Machine-learning estimates, not calculations

compound	functional	remark	ideal work of separation (W_sep) [J m⁻²]
Pm-3m YPt3(100) on Pnma SrCaGe(001)	estimated r2SCAN+rVV10	this method failed a lab check: work of separation	3
P63/mmc Mg (0001)/P42/mnm CrO2 (101) interface	estimated r2SCAN+rVV10	-	2.72
R32 Ni3S2 (10-11)/Pm-3m TmTl (110) interface	estimated r2SCAN+rVV10	-	2.1
Pmc21 ScAlN2 (110) [wurtzite (10-10)]/Im-3 IrAs3 (110) interface	estimated r2SCAN+rVV10	-	1.52
P63/mmc Ti3SiC2 (0001)/P6/mmm YSi2 (10-11) interface	estimated r2SCAN+rVV10	-	3.52
P63/mcm Ti5Si3 (10-11)/Pnma IrGe (101) interface	estimated r2SCAN+rVV10	-	4.23
Cmcm YGe3 (010)/R-3m SmSI (0001) interface	estimated r2SCAN+rVV10	this method failed a lab check: work of separation	0.91
P63/m Nb3Se4 (10-10)/Pm-3m LaCd (110) interface	estimated r2SCAN+rVV10	-	1.58